Machine-learning estimates, not calculations

Crystal  Method  Remark  Work of separation [J/m2]
NiAl(110)–CrB-structured VB(111) interface  ML-predicted r2SCAN+rVV10  this method has passed no lab check, and failed one on pairs that react  3.92
IrGe4(0001) (P3_121)/CuAlTe2(103) (I-42d) stack  ML-predicted r2SCAN+rVV10  this method failed a lab check: work of separation  1.3
Pm-3m ScRh3(110) on Fm-3m Cu(100)  ML-predicted r2SCAN+rVV10  -  3.46
K(111) (Im-3m)/NbTe2(20-1) (C2/m) stack  ML-predicted r2SCAN+rVV10  -  0.94
Nb2B3(010) (Cmcm)/PtGe2(101) (Pnnm) stack  ML-predicted r2SCAN+rVV10  -  3.65
In(001) (I4/mmm)/Cu(100) (Fm-3m) stack  ML-predicted r2SCAN+rVV10  -  2.15
Fm-3m Na2Te(111) on Pnma SrCaSn(001)  ML-predicted r2SCAN+rVV10  -  0.73
TaN(100) (Fm-3m)/Na2O(110) (Fm-3m) stack  ML-predicted r2SCAN+rVV10  this method failed a lab check: work of separation  1.52
Mo3Si(100) (Pm-3n)/MoGe2(101) (Pnma) stack  ML-predicted r2SCAN+rVV10  -  3.88
Ru5Si3(100) (Pbam)/TaSi2(0001) (P6_422) stack  ML-predicted r2SCAN+rVV10  -  4.92
P63/mmc Ti2GaC(10-10) on P6222 CrSi2(10-10)  ML-predicted r2SCAN+rVV10  this method failed a lab check: work of separation  3.77
P63/mmc ZrNi3(0001) on Pm-3m ErMg(100)  ML-predicted r2SCAN+rVV10  -  3.26
P-3m1 Ta2C(10-10) on P-62m TaN(11-20)  ML-predicted r2SCAN+rVV10  -  4.49
Fd-3m YNi2(100) on I4/mmm HfH2(101)  ML-predicted r2SCAN+rVV10  -  2.63
VNi3(112) (I4/mmm)/Cu2GeSe3(010) (Cc) stack  ML-predicted r2SCAN+rVV10  this method failed a lab check: work of separation  2.5
Sb(0001)–Fe2P-structured Pd2Si(10−11) interface  ML-predicted r2SCAN+rVV10  this method has passed no lab check, and failed one on pairs that react  1.18
Pd3S(110) (Cmcm)/Hf(10-11) (P6_3/mmc) stack  ML-predicted r2SCAN+rVV10  -  4.63
TaMoN(001) (P4/nmm)/ZnGa2Te4(100) (I-4) stack  ML-predicted r2SCAN+rVV10  this method failed a lab check: work of separation  0.69
Ir(111) (Fm-3m)/Zr2Se(100) (Pnnm) stack  ML-predicted r2SCAN+rVV10  -  3.28
LaAlO3(110) (Pm-3m)/BaNiO3(10-10) (P6_3/mmc) stack  ML-predicted r2SCAN+rVV10  -  0.98
P42/mnm IrO2(101) on Cmcm BaPdS2(010)  ML-predicted r2SCAN+rVV10  this method failed a lab check: work of separation  1.02
CuAu(001) (P4/mmm)/La3TaO7(100) (Cmcm) stack  ML-predicted r2SCAN+rVV10  this method failed a lab check: work of separation  1.24
LaGa2(0001) (P6/mmm)/Dy(0001) (P6_3/mmc) stack  ML-predicted r2SCAN+rVV10  -  2.74
Pnma Cr3C2(100) on Fm-3m Fe3Al(100)  ML-predicted r2SCAN+rVV10  -  5.22
Ir3Si(001) (I4/mcm)/Pd(100) (Fm-3m) stack  ML-predicted r2SCAN+rVV10  -  4.6
YbHg(111) (Pm-3m)/MgPd(100) (Pm-3m) stack  ML-predicted r2SCAN+rVV10  -  2.73
LiGa(100) (Fd-3m)/LuRh2(110) (Fd-3m) stack  ML-predicted r2SCAN+rVV10  -  3.14
HfC(100) (Fm-3m)/BaS3(100) (P-42_1m) stack  ML-predicted r2SCAN+rVV10  this method failed a lab check: work of separation  1.25
Zr3AlN(001) (Cmcm)/NiSi(111) (Pnma) stack  ML-predicted r2SCAN+rVV10  -  4.49
R-3m RbHoO2(10-14) on P41212 TeO2(110)  ML-predicted r2SCAN+rVV10  -  1.18
NaCl(110) (Fm-3m)/BiAlO3(11-20) (R3c) stack  ML-predicted r2SCAN+rVV10  -  1
TiAl(001) (P4/mmm)/CuGaSe2(103) (I-42d) stack  ML-predicted r2SCAN+rVV10  this method failed a lab check: work of separation  3.32